Estimated by a model fitted to DFT

surrogate r2SCAN+rVV10 run on rhombohedral PdCoO2(01-12) grown on tetragonal Cu2ZnGeSe4(101) (remark: this method failed a lab check: work of separation) finished: work of separation = 1.2 J/m^2
surrogate r2SCAN+rVV10 run on hexagonal Mg(10-11) grown on perovskite GdScO3(001) (remark: this method failed a lab check: work of separation) finished: work of separation = 1.1 J/m^2
surrogate r2SCAN+rVV10 run on rhombohedral LaCuO3(01-12) grown on body-centered tetragonal In(001) finished: work of separation = 3.3 J/m^2
surrogate r2SCAN+rVV10 run on tetragonal Sn(100) grown on CsCl-type TmTl(100) finished: work of separation = 2.3 J/m^2
surrogate r2SCAN+rVV10 run on Im-3m Fe(110) on R-3m TlBiTe2(0001) (remark: this method failed a lab check: work of separation) finished: work of separation = 0.7 J/m^2
surrogate r2SCAN+rVV10 run on fcc Ni(110) grown on orthorhombic NdGaO3(001) (remark: this method failed a lab check: work of separation) finished: work of separation = 2 J/m^2
surrogate r2SCAN+rVV10 run on hexagonal YCu5(10-10) grown on cubic Fe4N(110) finished: work of separation = 2.9 J/m^2
surrogate r2SCAN+rVV10 run on bcc Nb(110) grown on tetragonal FePt(101) finished: work of separation = 4.6 J/m^2
surrogate r2SCAN+rVV10 run on P-31m Ta2N(10-10) on Cmcm DyCl3(001) (remark: this method failed a lab check: work of separation) finished: work of separation = 1.1 J/m^2
surrogate r2SCAN+rVV10 run on P42/m PdS(001) on P4/nmm LaCuOS(001) finished: work of separation = 1.5 J/m^2
surrogate r2SCAN+rVV10 run on monoclinic V2O5(001) grown on hexagonal PbI2(0001) finished: work of separation = 0.2 J/m^2
surrogate r2SCAN+rVV10 run on orthorhombic Cu2SnTe3(010) grown on orthorhombic GeSe(001) (remark: this method failed a lab check: work of separation) finished: work of separation = 0.3 J/m^2
surrogate r2SCAN+rVV10 run on tetragonal Ta2Ni(211) grown on hexagonal Hf2S(0001) finished: work of separation = 4.3 J/m^2
surrogate r2SCAN+rVV10 run on hexagonal Ho(10-10) grown on hexagonal PtSn(10-10) finished: work of separation = 3.1 J/m^2
surrogate r2SCAN+rVV10 run on cubic CoSi(100) grown on fcc Ni(100) finished: work of separation = 4 J/m^2
surrogate r2SCAN+rVV10 run on cubic LaNi2(111) grown on antiperovskite Na3OCl(110) (remark: this method failed a lab check: work of separation) finished: work of separation = 1.1 J/m^2
surrogate r2SCAN+rVV10 run on R-3m NaHoS2(10-14) on Fm-3m LiH(100) finished: work of separation = 0.5 J/m^2
surrogate r2SCAN+rVV10 run on tetragonal VNi3(001) grown on TiSi2(001) [Cmcm] finished: work of separation = 4.3 J/m^2
surrogate r2SCAN+rVV10 run on Ba(110) on Sn-ended CaSnO3(010) (orthorhombic perovskite structure) (remark: this method failed a lab check: a work of adhesion's change between two substrates) finished: work of separation = 3.1 J/m^2
surrogate r2SCAN+rVV10 run on cubic LuMg(100) grown on rhombohedral Y2C(10-14) finished: work of separation = 2.4 J/m^2
surrogate r2SCAN+rVV10 run on R-3m Sb(0001) on P-421c Pd4S(100) finished: work of separation = 2 J/m^2
surrogate r2SCAN+rVV10 run on orthorhombic GeSe(100) grown on rhombohedral RbIO3(11-20) finished: work of separation = 0.3 J/m^2
surrogate r2SCAN+rVV10 run on Re(0001) on Li3PO4(110) (lithiophosphate structure) (remark: this method failed a lab check: a work of adhesion's change between two substrates) finished: work of separation = 0.7 J/m^2
surrogate r2SCAN+rVV10 run on AuCu3-type TmIn3(110) grown on cubic MnO(100) (remark: this method failed a lab check: work of separation) finished: work of separation = 1.2 J/m^2
surrogate r2SCAN+rVV10 run on monoclinic TiO(20-1) grown on orthorhombic In4Se3(010) (remark: this method failed a lab check: work of separation) finished: work of separation = 1.2 J/m^2
surrogate r2SCAN+rVV10 run on α-MoGe2(001) grown on trigonal ZrSe2(0001) (remark: this method failed a lab check: work of separation) finished: work of separation = 0.9 J/m^2
surrogate r2SCAN+rVV10 run on Au(111) on top of SrF2(110) (remark: this method failed a lab check: a work of adhesion's change between two substrates) finished: work of separation = 0.4 J/m^2
surrogate r2SCAN+rVV10 run on I4/mcm Cr5B3(001) on P-6m2 LiPd(10-10) finished: work of separation = 3.9 J/m^2
surrogate r2SCAN+rVV10 run on Pm-3m ScPt(110) on P63mc ZnO(11-20) (remark: this method failed a lab check: work of separation) finished: work of separation = 3.1 J/m^2
surrogate r2SCAN+rVV10 run on cubic KCl(100) grown on trigonal HfS2(0001) finished: work of separation = 0.2 J/m^2
surrogate r2SCAN+rVV10 run on hexagonal Pd2Si(10-10) grown on tetragonal Co2B(110) finished: work of separation = 4.2 J/m^2
surrogate r2SCAN+rVV10 run on cubic Ba3SnO(111) grown on tetragonal CaMoO4(112) (remark: this method failed a lab check: work of separation) finished: work of separation = 1.1 J/m^2